Rough figures, taken from calculations and perturbed at random.

According to approximate DFT-r2SCAN, the segregation energy at the deepest site for C in Ru at 400 K equals about -2.1 eV.
Turning to B in place of Al, Ga or In at the interface of In0.5Al0.5As on In0.5Ga0.5As(001) (1.44×10¹⁴ per cm²), the approximate DFT-r2SCAN segregation energy (from the interior of In0.5Al0.5As) amounts to -0.1 eV.
Checked the approximate r2SCAN (VASP, relaxed) shift of the electron barrier for substitutional S on Ge site 1 (4 Ti, 2 Ge and 1 Si neighbors) in the amorphous Ti$_{0.50}$(Si,Ge)0.50 contact film on Si$_{0.5}$Ge$_{0.5}$ (sample 22) and got about -0.05 eV.
Within the approximate DFT-HSE06 approximation, the binding energy (positive if they attract) (between neutral defects) for an aluminum–barium defect pair (Al$_\text{Hf}$–Ba$_\text{Hf}$) in monoclinic HfO$_{2}$ (remark: the host may rearrange around Al_Hf–Ba_Hf(0); the host may rearrange around Ba_Hf(0)) takes the value 2.16 eV.
If approximate DFT-HSE06 is used for F$_\text{i}$ migration in ZrSiO$_{4}$ (I4$_{1}$/amd, No. 141, zircon-type, charge state -1), the resulting migration barrier (along [0 0 1]) is about 0.36 eV.
